Estimated by a model fitted to DFT

crystal; symmetry; system; method; remark; result
θ-Al2O3; -; N–P defect pair (NO–PO); ML-HSE06 hybrid DFT; shallow levels aren't counted; ε(2+/+) − E_v 2.31 eV
InGaZnO4; P2/m; indium divacancy (VIn–VIn), ordered alloy; estimated HSE06 hybrid DFT; -; E_b for (V_{In}-V_{In})^5- formed from V_{In}^3- + V_{In}^2- (isolated defects minus complex) -1.22 eV
HfO2; Pca21; C–Cu defect pair (CO–CuHf); ML-HSE06 hybrid DFT; shallow levels aren't counted; ε(3−/5−) − E_v 4.07 eV
Si; -; Na–Si defect pair (Na_{i}–Si_{i}); ML-HSE06 hybrid DFT; shallow levels aren't counted; ε(3+/+) − E_v 0.16 eV
ZnO; -; C–Cu defect pair (C_{i}–Cu_{i}); ML-estimated HSE06 hybrid DFT; -; E_b for (C_{i}-Cu_{i})^2+ formed from C_{i}^+ + Cu_{i}^+ (isolated defects minus complex) -0.09 eV
HfSiO4; I41/amd; Mn interstitial migration, zircon-type, q = +3; surrogate r2SCAN meta-GGA; -; migration barrier 0.65 eV
YOF; R-3m; Br interstitial migration, rhombohedral, q = +1; ML-r2SCAN meta-GGA; -; migration barrier 1.28 eV
bixbyite In2O3; Ia-3; B on In's site next to Ca on In's site; ML-HSE06 hybrid DFT; shallow levels aren't counted; ε(2+/+) − E_v 0.19 eV
rutile SnO2; P42/mnm; F on O's site next to Hf on Sn's site; surrogate HSE06 hybrid DFT; -; E_b for (F_{O}-Hf_{Sn})^+ formed from F_{O}^+ + Hf_{Sn}^0 (isolated defects minus complex) 0.15 eV
C; Fd-3m; Lu interstitial migration, diamond-cubic, q = +3; ML-r2SCAN meta-GGA; -; migration barrier 2.73 eV
ZrO2; P42/nmc; C interstitial migration, tetragonal, q = -2; ML-predicted r2SCAN meta-GGA; -; migration barrier 1.52 eV
4H-SiC; -; B–Be defect pair (B_{Si}–Be_{i}); ML-estimated HSE06 hybrid DFT; shallow levels aren't counted; ε(+/−) − E_v 2.76 eV
GeO2; P42/mnm; S migration by the vacancy mechanism, rutile, on O's site, paired with a vacancy of O, charge +2; estimated r2SCAN meta-GGA; -; migration barrier 2.72 eV
ZnSe; -; Au interstitial migration, q = +1; ML-estimated r2SCAN meta-GGA; -; migration barrier 0.45 eV
anatase TiO2; I41/amd; La on Ti's site next to N on O's site; estimated HSE06 hybrid DFT; shallow levels aren't counted; ε(6+/4+) − E_v 1.61 eV
AlN; -; Mn–Y defect pair (MnAl–YAl); estimated HSE06 hybrid DFT; -; E_b for (Mn_{Al}-Y_{Al})^- formed from Mn_{Al}^- + Y_{Al}^0 (isolated defects minus complex) 0.06 eV